Properties predicted by machine learning for possibly hypothetical materials (not first-principles results)

Br in Cu at 450 K was studied in ML-r2SCAN meta-GGA, where its ΔG_seg at grain boundaries equals -1.17 eV.